We used a machine-learned model to estimate what the named method would give for every value below; these are not calculations or measurements. Some random noise has been added.

Note that the ML-predicted r2SCAN interfacial work of separation for the CuAu(101)-on-MoO$_2$($\bar{1}$01) (tugarinovite type) interface carrying a sheet density of 1.2e15 titanium atoms per cm² (remark: not checked against measurements) is 1.4 J/m2.
Property: segregation energy per dopant atom; system: antimony on a host lattice site where YSb meets Si(111) (remark: an idealized interface); ML-predicted r2SCAN value: -2.42 eV.
Entry for the gold interstitial placed at the a-Ta$_{0.9}$Nb$_{0.1}$O$_{2.5}$-on-Si(001) interface (remark: an idealized interface; a learned potential made the glass): ML-predicted r2SCAN segregation energy per atom (most stable interface position minus a position inside the semiconductor) = about -0.9 eV.
Q: What is the ML-predicted HSE06 binding energy (neutral pair relative to its separate neutral parts, positive if bound) for boron on the W sublattice directly beside carbon on the S sublattice in monolayer WS$_2$? A: 1.8 eV.
Based on ML-predicted HSE06, the trap binding energy (last interstitial only, all species neutral, positive if trapped) for the complex formed when interstitial molybdenum joins a complex of one vacancy and four Se on adjoining lattice sites in Si is estimated at -0.01 eV.
At the ML-predicted HSE06 level, the complex binding energy (energy cost of separating the pair) for neutral pair from neutral constituents for the iron interstitial complexed with the tungsten interstitial in gallium phosphide (GaP) is 1.5 eV.
When In(101) on La-terminated La$_2$SiO$_5$(010) (X1 oxyorthosilicate type) with 7.3 atoms of carbon per square nanometre where the two meet (remark: not checked against measurements) is treated with ML-predicted r2SCAN, the interfacial work of separation (both surfaces relaxed, impurity retained by the one that binds it more strongly) is 0.0 J/m2.
ML-predicted HSE06 predicts the binding energy (positive if they attract) (between neutral defects) for a silver interstitial defect adjacent to a palladium interstitial defect in zinc-blende silicon carbide to be 3.0 eV.
